To the reader: each result here is what a machine-learned model estimates the named functional would give, not a calculation or measurement. Some random noise has been added.

Applied to the Mo(110)/tetragonal zirconia-type HfO2(001) stack with 1.4e15 S atoms per square centimetre between the layers (remark: this method failed a lab check: a work of adhesion's change between two substrates), ML-estimated r2SCAN+rVV10 gives the work of adhesion (energy per area to part the interface into relaxed surfaces, leaving the impurity where the energy is lower) as about 0.3 J/m².
As for the CuAu(101)/rock salt-type LiF(001) stack with a sheet density of 1.3e15 Mn atoms per cm² between the layers (remark: not checked against measurements), the relaxed interfacial work of separation with ML-estimated r2SCAN comes out at 0.9 J/m².
Applied to the Ag(001)-on-B-type pentoxide-type Nb2O5(111) interface carrying Si at a coverage of 1/3 ML (remark: not checked against measurements), ML-estimated r2SCAN gives the work of separation as 0.7 J/m2.
System: an interface holding C impurities at 1.1e15 cm⁻² between Rh(111) and IrO2(101) (rutile structure) (remark: not checked against measurements); functional: ML-estimated r2SCAN; work of separation after relaxation: 2.61 J/m2.
At the ML-estimated r2SCAN level, the work of separation (relaxed separated slabs minus the joined interface, per unit area, with the impurity on its preferred side) for Os(0001) in contact with Pd2Si(11-21) (Fe2P structure) across an interface containing Cl at 7.5 atoms per nm² (remark: not checked against measurements) is 0.3 J/m².
ML-estimated r2SCAN predicts the relaxed separation work for Tl(0001) bonded to rock salt-type TaC(001) with S at 5.0 atoms per nm² in between (remark: not checked against measurements) to be 0.6 J/m².
The ML-estimated r2SCAN+rVV10 number for the work of adhesion (energy per area to part the interface into relaxed surfaces, leaving the impurity where the energy is lower) of an overlayer of Ba(110) on CuAl2-type Ta2Si(112) with a sheet density of 3.4e14 O atoms per cm² at the buried interface (remark: this method has passed no lab check, and failed one on pairs that react) is 2.0 J/m².
ML-estimated r2SCAN+rVV10 predicts the relaxed work of adhesion for the NiAl(110)-on-rhenium diboride-type ReB2(10-10) interface carrying F at a coverage of 0.44 ML (remark: this method has passed no lab check, and failed one on pairs that react) to be 0.76 J/m2.
This section concerns an overlayer of Pd(001) on Sr-ended SrHfO3(101) (orthorhombic perovskite structure) with 13.6 atoms of Cl per square nanometre at the buried interface (remark: not checked against measurements), whose work of adhesion (energy per area to part the interface into relaxed surfaces, leaving the impurity where the energy is lower) in ML-estimated r2SCAN is about 0.9 J/m2.
The ML-estimated r2SCAN value of the film-substrate work of separation (including relaxation, with the impurity remaining on the surface where it is more stable) for RuAl(110) bonded to NiGe(011) (MnP structure) with H impurities at 1.3e15 cm⁻² in between (remark: not checked against measurements) is 1.2 J/m².
Note on In(101) bonded to caesium chloride-type RuSi(110) with a sheet density of 1.4e15 C atoms per cm² in between (remark: not checked against measurements): relaxed separation work with ML-estimated r2SCAN is 0.48 J/m².
Going by ML-estimated r2SCAN+rVV10, the relaxed adhesion energy (work per area to split the interface, minimized over which surface keeps the impurity) for the Ga(010)/Sr-ended SrVO3(001) (cubic perovskite structure) boundary decorated with H at a dose of 1.2e15 cm^-2 (remark: this method has passed no lab check, and failed one on pairs that react) should be about 0.5 J/m2.
